K15ScS7O30 (space group Pnma) by ML-DFT (r2SCAN) -> vibrational frequency with the highest IR intensity 1060 cm^-1
Ge3P4 (space group P-43m) by ML-DFT (r2SCAN) -> vibrational frequency with the highest IR intensity 346 cm^-1
BaLi2GeSeS3 (space group Cm) by ML-r2SCAN+rVV10 and r2SCAN -> vibrational frequency with the highest IR intensity 369 cm^-1
GeSn2O4 (space group P42/mbc) by ML-DFT (r2SCAN) -> vibrational frequency with the highest IR intensity 403 cm^-1
CaBr2 (space group R-3m) by ML-r2SCAN+rVV10 and r2SCAN -> vibrational frequency with the highest IR intensity 194 cm^-1
CaTi4O10 (space group Pmm2) by ML-r2SCAN+U and HSE06 -> vibrational frequency with the highest IR intensity 327 cm^-1
SrYAlTiO6 (space group P21) by ML-PBEsol+U -> vibrational frequency with the highest IR intensity 294 cm^-1
BaErAgTe3 (space group Cmcm) by ML-r2SCAN+rVV10 and r2SCAN -> vibrational frequency with the highest IR intensity 104 cm^-1